Surrogate-model predictions

ML-predicted HSE06 hybrid DFT run on α-quartz germanium dioxide (P3121), Cd_{Ge}-Si_{Ge} pair finished: E_bind for Cd_{Ge}^-2 + Si_{Ge}^0 → (Cd_{Ge}–Si_{Ge})^-2 (energy released on pairing) = 0.22 eV
ML-estimated HSE06 hybrid DFT run on zinc-blende silicon carbide, complex formed by Mn in an interstitial position and vanadium in an interstitial position (remark: shallow levels aren't counted) finished: ε(+2/+1) − E_v = 1.29 eV
ML-predicted HSE06 hybrid DFT run on β-silicon nitride, migration of the Zn interstitial, 2+ charge state finished: migration barrier = 0.06 eV
ML-predicted HSE06 hybrid DFT run on β-Ga2O3 (C2/m), Nb on Ga's site next to interstitial Be finished: E_bind for E_F at midgap (energy released on pairing) = -1.24 eV